Formula & Space group & System & Method & Remark & Result \\
\hline
amorphous Sb42Ge23Se35 & - & - & ML-r²SCAN with HSE06's shift & a learned potential made the glass; this method failed a lab check & predicted Tauc band gap 0.45 eV \\
monoclinic VBi3Te2Ir2Pd2 & C2/m & - & ML-r2SCAN & - & predicted energy gap 0.00 eV \\
Na2CeCu2O4 & C2/m & - & ML-r2SCAN & - & E_f -1.90 eV per atom \\
cubic BaGa3NiGe2As3 & P213 & - & ML-r2SCAN & - & free-carrier plasma frequency 1.53 eV \\
Hf3Si2 on Cd2SeTe(001) & - & - & ML-r2SCAN & - & interface energy 0.22 J m-2 \\
Ta in Au at 500 K & - & - & ML-r2SCAN & - & ΔG_seg at grain boundaries -0.17 eV \\
hexagonal Zr2N2Se & P63/mmc & point defect O_N & ML-r²SCAN with HSE06 band edges & further charges may be stable & (0/+1) CTL above the VBM 1.16 eV \\
CaCoZnGa2 & P4/mmm & (102) surface & ML-r2SCAN & - & specific surface energy 1.15 J m-2 \\
amorphous Ti57Te30Hf13 oxide & - & - & ML-r²SCAN+rVV10 & a learned potential made the glass & density (d) 5.18 g/cm3 \\
ErAs/CdS(0001) interface & - & - & ML-r²SCAN with HSE06 band edges & this method failed a lab check; 4f levels left out & n-type Schottky barrier height -0.07 eV \\
amorphous Ag51In24Ti20Zn5 oxide & - & - & ML-r²SCAN with HSE06's shift & a learned potential made the glass; this method failed a lab check & predicted Tauc band gap 2.53 eV \\
B1 LiF(100)/cubic IrP3(110), coincidence cell 3 & - & - & ML-r²SCAN+rVV10 with HSE06 band edges & - & valence band discontinuity ΔEv (positive if higher in LiF) -5.88 eV \\
orthorhombic trisodium phosphate (110) & Pmn21 & - & ML-r²SCAN+rVV10 & - & ionization potential (IP) 4.66 eV \\
monoclinic RbHgCl2F & P21/m & - & ML-r²SCAN+rVV10 & - & shear modulus G 7.4 GPa \\
BiHf2Te4 & R-3m & - & ML-r²SCAN+rVV10 & - & incompressibility 34.2 GPa \\
P3121 Te(10-10) on Pnnm Zr2Se(100) & - & - & ML-r²SCAN+rVV10 & this method failed a lab check & work of separation (WoS) 1.89 J m-2 \\